## single-layer WSe2/Sn0.7B0.3O1.85 interface
ML-r2SCAN with hybrid band edges results
remark: a learned potential made the glass; this method failed a lab check
conduction-edge offset (insulator relative to the semiconductor): -1.55 eV

## single-layer MoS2/Ga0.9Al0.1O1.09N0.27 interface
ML-r2SCAN with hybrid band edges results
remark: a learned potential made the glass; this method failed a lab check
conduction-edge offset (insulator relative to the semiconductor): 0.31 eV